formula & symmetry & system & functional & remark & trap level E$_t$ − E$_v$ (0/-) [eV] \\
\hline
spinel MgIn$_2$S$_4$ & - & gold on the indium site & ML-DD-RSH-CAM & further charges may be stable & 1.8 \\
CaZr$_2$TeO$_8$ & Cmmm & antimony on the tellurium site & ML-r²SCAN with HSE06 band edges & further charges may be stable & 0.9 \\
ThHf2S6 & P-31m & C on S's site & ML-HSE06 & further charges may be stable & 1.0 \\
La2Mg6Co2Se9S2 & P-43m & Mg on Se's site & ML-DD-RSH-CAM & further charges may be stable & 3.2 \\
Ge(SeO$_3$)$_2$ & Pa$\bar{3}$ & nitrogen on the oxygen site & ML-HSE06 & further charges may be stable & 2.6 \\
Al27As26N & P1 & C on N's site & ML-HSE06 & further charges may be stable & 0.2 \\
Al$_4$Y$_2$O$_9$ & P$\bar{3}$c1 & chromium on the aluminum site & ML-HSE06 & further charges may be stable & 5.3 \\
Mg3HgO4 & Cmmm & F on O's site & ML-HSE06 & further charges may be stable & 2.2 \\
ZnRh2O4 & Fd-3m & F on O's site & ML-r²SCAN with HSE06 band edges & further charges may be stable & 2.6 \\
LaV$_2$O$_6$(IO$_3$) & Pbcm & cerium on the vanadium site & ML-r²SCAN with HSE06 band edges & further charges may be stable & 1.6 \\
BaAg2SnS4 & P3121 & Ag vacancy & ML-DD-RSH-CAM & further charges may be stable & 0.2 \\
low-pressure Mg$_3$BN$_3$ & - & silicon on the boron site & ML-r²SCAN with HSE06 band edges & further charges may be stable & 1.4 \\
Cu$_3$NbSe$_2$S$_2$ & Cmm2 & tungsten on the niobium site & ML-DD-RSH-CAM & further charges may be stable & 2.6 \\
1:2 ordered perovskite Ba$_3$MgTa$_2$O$_9$ & - & nitrogen on the oxygen site & ML-HSE06 & further charges may be stable & 1.8 \\
Cu$_2$CdGeTe$_2$Se$_2$ & Fmm2 & nitrogen on the selenium site & ML-HSE06 & further charges may be stable & 0.0 \\
Ga$_4$Ag$_4$Te$_2$Se$_3$S$_3$ & P$\bar{1}$ & aluminum on the gallium site & ML-r²SCAN+rVV10 with HSE06 band edges & further charges may be stable & 1.7 \\